Approximate values from a learned model for known or invented materials.

Formula & Functional & Remark & Young's modulus [GPa] \\
\hline
amorphous W$_{49}$Se$_{30}$S$_{21}$ & ML-r²SCAN+rVV10 & a learned potential made the glass & 78 \\
amorphous SiO$_2$-BaO-Y$_2$O$_3$ (molar ratio 56:40.4:3.6) & ML-r²SCAN+rVV10 & a learned potential made the glass & 56 \\
amorphous SiO$_{0.86}$N$_{0.76}$ & ML-r²SCAN+rVV10 & a learned potential made the glass & 156 \\
amorphous Al82Hf18 oxynitride with 26% N & ML-r²SCAN+rVV10 & a learned potential made the glass & 174 \\
amorphous K$_2$O-SiO$_2$-P$_2$O$_5$-Na$_2$O (molar ratio 34.8:51.9:10.4:3) & ML-r²SCAN+rVV10 & a learned potential made the glass & 31 \\
amorphous Ga41In30Sn29 oxide & ML-r²SCAN+rVV10 & a learned potential made the glass & 119 \\
amorphous Ge$_{0.96}$H$_{0.04}$ (density 2.424 g/cm³) & ML-r²SCAN+rVV10 & a learned potential made the glass & 97 \\
amorphous Ta$_{65}$Zr$_{35}$ & ML-r2SCAN & a learned potential made the glass; the modulus is about 15% above a fully relaxed glass's & 97 \\
amorphous Ge82N18 & ML-r2SCAN & a learned potential made the glass; the modulus is about 15% above a fully relaxed glass's & 82 \\
amorphous B$_{26}$Si$_{74}$ (density 2.244 g/cm³) & ML-r²SCAN+rVV10 & a learned potential made the glass & 124 \\
amorphous Ta$_2$O$_5$-TeO$_2$-TiO$_2$-Nb$_2$O$_5$ (molar ratio 47.4:33.1:16.5:3) & ML-r²SCAN+rVV10 & a learned potential made the glass & 81 \\
amorphous Hf58Ti42 oxide & ML-r²SCAN+rVV10 & a learned potential made the glass & 139 \\
amorphous HfO$_2$-Ta$_2$O$_5$-Al$_2$O$_3$ (molar ratio 69.3:25.5:5.2) & ML-r²SCAN+rVV10 & a learned potential made the glass & 125 \\
amorphous Ga$_2$O$_3$-GeO$_2$ (molar ratio 46:54) & ML-r²SCAN+rVV10 & a learned potential made the glass & 92 \\
amorphous Al78Ge22 oxide & ML-r²SCAN+rVV10 & a learned potential made the glass & 144 \\
amorphous Hf$_{0.53}$Si$_{0.47}$O$_{1.43}$N$_{0.38}$ & ML-r²SCAN+rVV10 & a learned potential made the glass & 125 \\